{"compound": "Ti(0001)/BiOI monolayer", "method": "ML-r²SCAN+rVV10", "unrelaxed work of separation [J/m²]": 1.2}
{"compound": "Hf3(SiN2)F10", "space_group": "C2/m, No. 12", "method": "ML-r²SCANh", "electronic permittivity": 2.8}
{"compound": "CdAl4As4Se", "space_group": "R3m, No. 160", "system": "missing As atom", "method": "ML-DD-RSH-CAM", "remark": "further charges may be stable", "transition level above valence band (0/-1) [eV]": 1.8}
{"compound": "Y2AcBi2Te", "space_group": "P6_3/mmc, No. 194", "system": "(10-11) face", "method": "ML-r²SCAN", "surface energy [J/m²]": 0.8}
{"compound": "Na8SbAsS", "space_group": "P2_12_12_1, No. 19", "method": "ML-HSE06", "estimated band gap [eV]": 1.1}
{"compound": "CaMgB14", "space_group": "Imma, No. 74", "system": "H interstitial", "method": "ML-HSE06", "remark": "further charges may be stable", "transition level above valence band (+1/0) [eV]": 1.8}
{"compound": "Pd(111)–K-terminated cubic perovskite-type KMgF3(001) interface", "method": "ML-r²SCAN+rVV10 with HSE06 band edges", "electron barrier [eV]": 5.9}
{"compound": "a-Hf0.91La0.07Al0.02O1.96", "method": "ML-r²SCAN", "remark": "a learned potential made the glass", "static dielectric constant": 19}